Formula  Symmetry  System  Theory  Remark  Result
Ga solute in Pt at 700 K  -  -  ML-r2SCAN  -  free energy of grain boundary segregation -0.09 eV
MgSSe (Se fraction 0.875)/CdSSe (Se fraction 0.375) interface, strained to Zn0.5625Mg0.4375Te (110)  -  -  ML-HSE06 + SOC  this method failed a lab check  VBO (first layer relative to the second layer) -0.50 eV
Zn11PdCa  C2/m  neutral zinc vacancy, Zn-rich  ML-r2SCAN  -  ΔEf 0.75 eV
Fd-3m Si(100) on Pm-3m BaSnO3(110)  -  -  ML-r²SCAN+rVV10 with HSE06 band edges  -  VBO (film relative to the substrate) 2.78 eV